ML-r²SCAN+rVV10 predicts that Ti and Se on each other's sites in TiSe2 [R3m] (charge: 0) has an energy to exchange two nearby atoms of 5.77 eV.
ML-r²SCAN predicts that Y2NbRu3 [Cmmm] has a plasma frequency of 4.73 eV.
ML-r²SCAN+rVV10 with HSE06 band edges predicts that orthorhombic Y$_{3}$Ge$_{4}$(001) on cubic BN(110) (remark: this method failed a lab check) has an electron barrier of 2.42 eV.
ML-r²SCAN, quasi-harmonic to first order predicts that Zr7Sc3N3O5 [P63/mmc] has a mean linear thermal expansion at 300 K by r2SCAN of 7.4 10⁻⁶/K.
ML-r²SCAN predicts that Ga2CoGeS4 [P3] has a formation energy of -0.59 eV per atom.
ML-r²SCAN+rVV10 with HSE06 band edges predicts that cubic KF(100) on top of tetragonal PrSF(001) (remark: 4f levels left out) has a valence offset (film less substrate) of -2.01 eV.
ML-r²SCAN gives Co$_{37}$B$_{40}$Fe$_{14}$Zr$_{9}$ glass (remark: a learned potential made the glass) a formation energy of -0.15 eV/atom.
ML-r²SCAN gives the (110) face of Sr$_{3}$LaO$_{4}$ [P$\bar{4}$m2] a work function of 2.77 eV.
ML-r²SCAN gives the (03$\bar{3}$2) face of Ni$_{6}$Al$_{2}$C [P321] a surface energy of 2.14 J/m².
ML-r²SCAN predicts that 80GeO$_{2}$–11.1Ga$_{2}$O$_{3}$–8.9CaO glass (mol%) (remark: a learned potential made the glass) has a static dielectric constant of 7.8.
ML-r²SCAN predicts that BaYbMg3F10 [P21/c] has a formation energy of -3.88 eV per atom.
ML-r²SCAN+rVV10 gives MgSr$_{2}$Ta$_{3}$Ru$_{8}$Si$_{5}$ [P4/mmm] a shear modulus of 63 GPa.
ML-r²SCAN predicts that an amorphous SiO$_{2}$/HfO$_{2}$ stack with an oxide layer whose cations are 75% molybdenum and 25% silver (remark: a learned potential made the glass; this method failed a lab check; the HfO2 is largely crystalline) has a threshold shift of -0.510 V.
an ML model of a dielectric-dependent hybrid + spin-orbit coupling gives NaTaO3/Ba0.5Sr0.5GeO3 on LSAT(001) (remark: this method failed a lab check) an electron barrier from the first layer into the second of -2.18 eV.
ML-LDA predicts that Hf3Ni4Al4 [Immm] has a shear modulus of 71 GPa.
ML-r²SCAN+rVV10 gives Zr5BiP2 [P63/mmc] an estimated band gap of 0.00 eV.